At the ML-r2SCAN+U level, KBa2FeGe2O8 (space group P-3m1, No. 164) shows a total magnetic moment per atom of 0.00 Bohr magnetons per atom.
At the ML-DFT (r2SCAN) level, CsZnVO4 (space group Pnma) shows a total magnetic moment per atom of 0.00 Bohr magnetons per atom.
At the ML-DFT (r2SCAN) level, Na2O (space group Ibam, No. 72) shows a total magnetic moment per atom of 0.00 Bohr magnetons per atom.
According to ML-DFT (r2SCAN), ThLaSi2 (space group Cm, No. 8) has a total magnetic moment per atom of 0.00 Bohr magnetons per atom.
At the ML-r2SCAN+D4 level, Hf6C5Cl (space group C2/m, No. 12) shows a total magnetic moment per atom of 0.00 Bohr magnetons per atom.
At the ML-DFT (r2SCAN) level, Mn2InC2N (space group P-3m1, No. 164) shows a total magnetic moment per atom of 0.00 Bohr magnetons per atom.
At the ML-DFT (r2SCAN) level, Mn3Co6Ge2P (space group Immm, No. 71) shows a total magnetic moment per atom of 1.38 Bohr magnetons per atom.
According to ML-DFT (r2SCAN), Ca4Mg3Zn6Ga (space group C2/m, No. 12) has a total magnetic moment per atom of 0.00 Bohr magnetons per atom.
At the ML-r2SCAN+rVV10 level, Bi6CrGe2S14 (space group C2, No. 5) shows a total magnetic moment per atom of 0.13 Bohr magnetons per atom.
According to ML-DFT (r2SCAN), Ti2Mn2Co2Cu13Ag9 (space group Pmn2_1, No. 31) has a total magnetic moment per atom of 0.00 Bohr magnetons per atom.
At the ML-r2SCAN+rVV10 level, ZnAl2GeSe6 (space group Pna2_1, No. 33) shows a total magnetic moment per atom of 0.00 Bohr magnetons per atom.
According to ML-DFT (r2SCAN), Ac2Zr9Sc3N13 (space group Cmcm) has a total magnetic moment per atom of 0.00 Bohr magnetons per atom.
At the ML-DFT (r2SCAN) level, Y3Pd5Si (space group Imma, No. 74) shows a total magnetic moment per atom of 0.00 Bohr magnetons per atom.
At the ML-DFT (r2SCAN) level, TmMg11Sc (space group C2/m, No. 12) (remark: 4f moments left out) shows a total magnetic moment per atom of 0.00 Bohr magnetons per atom.
At the ML-DFT (r2SCAN) level, CuMnCrSe4 (space group Imma, No. 74) shows a total magnetic moment per atom of 0.91 Bohr magnetons per atom.
According to ML-DFT (r2SCAN), SnClF (space group Pna21) has a total magnetic moment per atom of 0.00 Bohr magnetons per atom.